## cubic GdC (Fm-3m), C diffusion via vacancies, path: the easiest
ML-r2SCAN on a learned potential's paths results
migration barrier: 1.7 eV

## orthorhombic Ca3MoN4 (Pmn2_1), Ca diffusion via vacancies, ion charge: 2, path: the easiest
ML-HSE06 on a learned potential's paths results
migration barrier: 1.0 eV

## rhombohedral CeNiO3 (R-3m), O diffusion via vacancies, path: the easiest
ML-r2SCAN+U on a learned potential's paths results
migration barrier: 0.6 eV

## cubic Pd3Au (Pm-3m), Au(i) migration, path: the easiest
ML-r2SCAN on a learned potential's paths results
migration barrier: 0.5 eV